# Neural-network predictions

With ML-hybrid DFT (HSE06), we obtain for an I-for-Te substitution in ScInTe3 [Cmc2_1] (remark: further charges may be stable) a (0/1-) thermodynamic transition level above the valence band edge of 1.04 eV.
Calculations on amorphous Sb81Sr19 oxynitride with 18% N with ML-hybrid DFT (HSE06) (remark: a learned potential made the glass) yield an estimated E_gap (incl. tail states) of 2.97 eV.
With ML-r2SCAN and HSE06, we obtain for yttrium oxyfluoride (YOF) [P4/nmm] an electronic dielectric constant of 3.12.
With ML-r2SCAN+rVV10, we obtain for Tl(O2)F4 [C2/m] a G of 11.5 GPa.
With ML-r2SCAN with HSE06 band edges, we obtain for an O-for-C substitution in LiAlSi3C4 [P6_3mc] (remark: further charges may be stable) a (1+/0) thermodynamic transition level above the valence band edge of 2.29 eV.
Calculations on RbOs(BO3)2 [R-3m] with ML-DFT (r2SCAN) (remark: without LO-TO splitting) yield a highest-frequency Γ mode without LO–TO splitting of 1311 cm-1.
Calculations on KPb2IO6 [P2_1/c] with ML-DFT (r2SCAN) yield a mean κ_lat at 300 K with no phonon–isotope scattering (r2SCAN phonon BTE) of 0.85 W m-1 K-1.
Calculations on the CdS/AlAs1−xSbx (x = 0.5625) heterojunction, strained to GaAs (110) with ML-HSE06 + spin-orbit coupling (remark: this method failed a lab check) yield a conduction band step from the first layer to the second layer of 0.57 eV.
With ML-DFT (r2SCAN), we obtain for Mg7In [I4/mmm] a G of 21.4 GPa.
Calculations on Sb and Li on each other's sites in LiMg3Sb3 [P21/m] (charge: 0) with ML-r2SCAN+rVV10 yield a formation energy of a close antisite pair of 2.08 eV.
Calculations on BiSb3Se6 [P2_1/m] with ML-r2SCAN and r2SCAN+rVV10 yield a static relative permittivity of 77.
With ML-DFT (r2SCAN), we obtain for the Sr3Cd2Pb2 (100) surface [P4_332] an E_surf of 0.59 J/m².